Values estimated by a neural network for materials that may not exist (not first-principles results):

Cd5Si3(111) (I4/mcm) / ML-DFT-LDA / surface energy γ: 0.64 J/m^2